# Properties predicted by machine learning for known or invented materials (not calculations)

When Sr2ZnN2(001) (I4/mmm) on SiO2(10-10) (P3221), lattice match 2 is calculated with ML-r2SCAN+rVV10 with HSE06 band edges, the barrier height for holes going from the film to the substrate is 3.93 eV.
When Zr4Be2SeCl3 (P4/mmm, tetragonal) is calculated with ML-rev-vdW-DF2, the ΔH_f is -1.16 eV atom⁻¹.
When ZrFe4B4 (P21/m, monoclinic) is calculated with ML-r²SCAN, the Drude plasma energy ħΩ_p is 1.90 eV.
We ran ML-r2SCAN+rVV10 on the (010) surface of In2Te2O (Cc) and found that its surface formation energy is 0.44 J m⁻².
When CaTiF6 (P312, trigonal) is calculated with ML-r²SCAN, the CBM effective mass is 25.7 m_e.
When melt-quenched amorphous silicon aluminum oxynitride (Si0.8Al0.2O1.734N0.111) is calculated with ML-r²SCAN (remark: a learned potential made the glass), the formation energy is -2.79 eV atom⁻¹.
When ScHf3C2Au2 (P3m1) is calculated with ML-r²SCAN, the Drude plasma energy ħΩ_p is 3.41 eV.
We ran ML-r2SCAN with HSE06 band edges on O vacancy in Sr2SiO4 (Fddd) (remark: further charges may be stable) and found that its transition level ε(+/0) measured from the VBM is 3.05 eV.
When the point defect H_i in LaCuS2 (P21/c, monoclinic) (Δμ at the growth limit of lowest defect ΔH_f) is calculated with ML-r2SCAN with HSE06 band edges (remark: further charges may be stable), the defect formation energy at mid-gap is 1.66 eV.
When Al on Be's site in BeGeLi2 (I-42d) is calculated with ML-HSE06 (remark: further charges may be stable), the transition level ε(+/0) measured from the VBM is 0.68 eV.
When melt-quenched amorphous Si₂₃Al₁₄.₇Ca₅.₆O₂₂.₇N₃₄ is calculated with ML-r2SCAN with HSE06's shift (remark: a learned potential made the glass; this method failed a lab check), the predicted Tauc optical gap is 4.83 eV.
We ran ML-HSE06 on Rb3Ca2SbO6 (C2/m, monoclinic) and found that its predicted band gap is 4.27 eV.